Machine-learning estimates, not calculations

alpha-quartz SiO2 [P3221], N at a site normally held by O as a nearest neighbour of the Te_O substitutional defect / estimated HSE06 / binding energy (positive if they attract) (N_O(+1) + Te_O(+1) → N_O–Te_O(+2)) 1.92 eV